Values estimated by a neural network for real and hypothetical materials (not calculations).

AgRuKH6 (P312) by ML-DFT (r2SCAN) -> energy separation ΔE to the next valence band 0.288 eV